# Predictions of a model fitted to DFT (not calculations)

According to ML-r2SCAN+rVV10, a-Se<sub>0.47</sub>Ge<sub>0.45</sub>P<sub>0.08</sub> (remark: a learned potential made the glass) has a modulus of elasticity in tension of 31 GPa. At the ML-r2SCAN+rVV10 level, a-Ti<sub>0.67</sub>Nb<sub>0.14</sub>Ga<sub>0.13</sub>Zr<sub>0.06</sub>O<sub>2</sub> (remark: a learned potential made the glass) shows a modulus of elasticity in tension of 116 GPa. According to ML-r2SCAN+rVV10, a-Si<sub>0.59</sub>Y<sub>0.41</sub>O<sub>1.79</sub> (remark: a learned potential made the glass) has a modulus of elasticity in tension of 87 GPa. According to ML-r2SCAN+rVV10, a-Al<sub>0.86</sub>Nb<sub>0.11</sub>W<sub>0.03</sub>O<sub>x</sub> (remark: a learned potential made the glass) has a modulus of elasticity in tension of 148 GPa.